CsPd2Al9 [P4/mbm] by ML-DFT-r2SCAN -> E_coh 3.73 eV per atom
orthorhombic Sc₃RhGa₂AlGe₂ [Amm2] by ML-DFT-r2SCAN -> C44 82.5 GPa
monoclinic C₈H₁₂N₂ZnO₄S₂ [P2₁] by ML-r2SCAN+rVV10 -> predicted dE_g^dir/d ln V 0.85 eV
RbCuHfSe2S [Cmcm] by ML-DFT-r2SCAN -> r²SCAN bandgap excluding SOC 0.72 eV